Estimates from a network trained on simulations (not first-principles results).

With ML-DFT (r2SCAN), we obtain for Ba2Zn3Ge (barium zinc germanide) [Fmmm, orthorhombic] a bulk modulus K of 37.7 GPa. Calculations on Sc6Se2S [P-31m] with ML-r2SCAN+rVV10 yield a bulk modulus K of 79 GPa. With ML-DFT (r2SCAN), we obtain for CeCr2La4O6Ru4V2 [I4mm, tetragonal] a bulk modulus K of 141 GPa. With ML-r2SCAN+rVV10, we obtain for C7H12N4O3S [P21, monoclinic] a bulk modulus K of 15.0 GPa.